# Surrogate-model predictions for possibly hypothetical materials

With ML-DFT (r2SCAN), we obtain for ZrCuHf₄ (P2/m, No. 10) an Im ε_inter at ħω = 3 eV of 15.
With ML-DFT (r2SCAN), we obtain for Nd₄Ho₃Sc₂ (Imma, No. 74) an Im ε_inter at ħω = 3 eV of 11.